Estimates from a network trained on simulations for real and hypothetical materials (not calculations).

When R-3m GeSb2Te4(0001) on Fd-3m La2Hf2O7(110) is calculated with ML-r2SCAN+rVV10 with HSE06 band edges, the valence band offset of GeSb2Te4 with respect to La2Hf2O7 is 2.01 eV.
We ran ML-r2SCAN with HSE06 band edges on the point defect Be(i) in Ca4SrP8 (space group C2/m, no. 12) (under the most favorable growth conditions for the defect) (remark: further charges may be stable) and found that its energy of defect formation with the Fermi level at the gap centre is 1.70 eV.
When the Pt2Ir5(0001) surface (space group R-3m, no. 166) is calculated with an ML model of the study of adsorption in HSE06+D4 (starting from r2SCAN's structures), the E_ads of NH3 (HSE06+D4) is -1.16 eV.
We ran an ML model of a dielectric-dependent hybrid+SOC on a β-In0.25Al0.75GaO3/β-Sc1.5Lu0.5O3 heterostructure on a (−201) β-Ga2O3 substrate (remark: this method failed a lab check) and found that its conduction band offset of β-Lu0.5Sc1.5O3 with respect to β-Al0.75In0.25GaO3 is 1.15 eV.
We ran ML-r2SCAN+rVV10 on melt-quenched amorphous Si0.91Zn0.09O1.91 (remark: a learned potential made the glass) and found that its elastic modulus is 64 GPa.
When the Zr3CoBa2F20(0 1 1) surface (space group P1, no. 1) is calculated with ML-r2SCAN meta-GGA, the specific surface energy is 0.31 J/m2.
We ran ML-r2SCAN+rVV10 with HSE06 band edges on the point defect Li(Mg) in HgMg3Te4 (space group I-42m, no. 121) (remark: further charges may be stable) and found that its charge-state transition level (0/-) referenced to the VBM is 0.36 eV.
When Pt3Ba2 (space group P-1, no. 2) is calculated with ML-r2SCAN meta-GGA, the bulk modulus K is 70 GPa.
We ran ML-r2SCAN meta-GGA on Sm2PoH4 (space group C2/c, no. 15) (remark: without LO-TO splitting) and found that its highest Γ-point phonon frequency is 1379 cm⁻¹.
When RuSb on F-terminated diamond(001) is calculated with ML-r2SCAN meta-GGA, the interfacial energy γ is -3.20 J/m2.
We ran ML-RPBE on the Zn6GaMg(1 1 2) surface (space group P4/mmm, no. 123) and found that its hydrogen adsorption energy calculated with the RPBE functional is 0.35 eV.
When amorphous As77Al12Ta11 oxide is calculated with ML-r2SCAN meta-GGA (remark: a learned potential made the glass), the predicted bandgap energy with band tails included is 3.44 eV.